Machine-learning estimates, not calculations

Ce(001) on Ti-ended Ti2SC(0001) (211 MAX structure) / surrogate r2SCAN+rVV10 (remark: this method has passed no lab check, and failed one on pairs that react) / work of separation: 2.81 J/m²
Nb4N5(001)/LaSe(100) / surrogate r2SCAN+rVV10 / work of separation: 1.64 J/m²